Surrogate-model predictions

[estimated r2SCAN+rVV10] Pbcn Rh2S3(001) on Fm-3m RbI(110): work of separation = 0.44 J/m²
[estimated r2SCAN+rVV10] ε-GaSe(0001) grown on zinc tungstate (110): work of separation = 0.3 J/m²
[estimated r2SCAN+rVV10] SrGa₄(112) grown on holmium arsenide (100): work of separation = 1.08 J/m²
[estimated r2SCAN+rVV10] LuRh₂(100) grown on dicobalt silicide (001): work of separation = 3.84 J/m²
[estimated r2SCAN+rVV10] R-3c Al2O3(0001) on C2/c Nb2O5(100): work of separation = 1.14 J/m²
[estimated r2SCAN+rVV10] YRh₂(110) grown on titanium(0001): work of separation = 4.97 J/m²
[estimated r2SCAN+rVV10] yttrium phosphide (100) grown on LuMg(100): work of separation = 1.83 J/m²
[estimated r2SCAN+rVV10] niobium digermanide (0001) grown on MgBe₂N₂(0001) (remark: this method failed a lab check: work of separation): work of separation = 1.45 J/m²
[estimated r2SCAN+rVV10] Fm-3m Pt(111) on R-3c Ba3W2O9(11-20) (remark: this method failed a lab check: work of separation): work of separation = 0.83 J/m²
[estimated r2SCAN+rVV10] iron palladium (101) grown on platinum(100): work of separation = 4.2 J/m²
[estimated r2SCAN+rVV10] P-3m1 Sc2C(0001) on P-3m1 Ba5Nb4O15(0001) (remark: this method failed a lab check: work of separation): work of separation = 1.9 J/m²
[estimated r2SCAN+rVV10] bismuth(0001) grown on beryllium telluride (110) (remark: this method failed a lab check: work of separation): work of separation = 0.26 J/m²
[estimated r2SCAN+rVV10] silicon(111) grown on magnesium antimonide (0001): work of separation = 1.52 J/m²
[estimated r2SCAN+rVV10] SRO(010) grown on nickel disilicide (110): work of separation = 2.51 J/m²
[estimated r2SCAN+rVV10] lithium(110) grown on Ba₃SnO(111): work of separation = 1.11 J/m²
[estimated r2SCAN+rVV10] Ni₃Sn₄(201̄) grown on lithium telluride (111) (remark: this method failed a lab check: work of separation): work of separation = 0.57 J/m²